Estimates, from a fitted model

# ML-estimated compression modulus [GPa]; ML-estimated characteristic Debye temperature [K]
NdFeAsO$_{0.8}$F$_{0.2}$, 97 312
Ti6Al0.95Ga0.05SiC4 (P63/mmc), 166 769
HfZr$_2$Mn$_4$ZnNi$_4$, 127 333
Zr$_{0.97}$Ti$_{0.03}$SiO, 179 595
Mg$_{0.88}$Te$_{0.12}$Cr$_2$O$_4$, 187 601
Ti0.25Mo0.75C0.98, 326 753
CuC$_5$ON$_3$H$_5$F, 15.4 300
Au$_2$O, 79 99.1
RuSi2, 199 600
Pt(AsSe$_2$)$_2$, 29.6 184
Tl$_2$Be$_2$CaF$_8$, 40.2 254
V$_2$GaC, 191 592
Nb$_2$S$_5$, 46.4 293
Pr$_{0.98}$Ce$_{0.02}$Pt, 95 178
Ca$_2$CoIrO$_6$ (P2$_1$/c), 152 412
NaBr$_{0.8}$F$_{0.2}$ (Fm$\bar{3}$m), 23.9 244
Mn$_{0.78}$Ga$_{0.22}$BiO$_3$, 91 323
Er$_{0.2}$Eu$_{0.8}$VO$_4$, 125 393
PdNi₄Er, 158 351
AgSb, 58 164
FeSi(OH)$_6$, 68 548
Zn0.8Mn0.2Se, 61 251
Zn0.96Cu0.03Pb0.01CS0.15O2.85 (R-3c), 113 478
Bi$_2$CuSe$_4$, 44.0 157